Estimated by a model fitted to DFT

Q: What does surrogate r²SCAN+rVV10 give for Im-3m W(110) on Pm-3m Ti3InN(110)?
A: The work of separation is 4.4 J/m².

Task: estimate the surrogate r²SCAN+rVV10 result for a cubic LuPd (110)/hexagonal BaNiO3 (10-10) junction (remark: this method failed a lab check: work of separation).
Answer: work of separation 3.3 J/m²

Q: What does surrogate r²SCAN+rVV10 give for Pnnm CaCl2(010) on 4H SiC(10-10)?
A: The work of separation is 0.9 J/m².

Task: estimate the surrogate r²SCAN+rVV10 result for a L12 Ni3Si (110)/cubic LuPd (100) junction.
Answer: work of separation 4.7 J/m²

Task: estimate the surrogate r²SCAN+rVV10 result for a rhombohedral Ni3S2 (10-11)/cubic GaSb (100) junction (remark: this method failed a lab check: work of separation).
Answer: work of separation 1 J/m²

Q: What does surrogate r²SCAN+rVV10 give for a cubic MgPd (100)/TiAl3-type NbGa3 (001) junction?
A: The work of separation is 3 J/m².

Task: estimate the surrogate r²SCAN+rVV10 result for Ia-3 AgSbF6(100) on Pnma BaCl2(100).
Answer: work of separation 0.4 J/m²

Q: What does surrogate r²SCAN+rVV10 give for Pnnm Pd2B(010) on P4/mmm FePt(101)?
A: The work of separation is 2.9 J/m².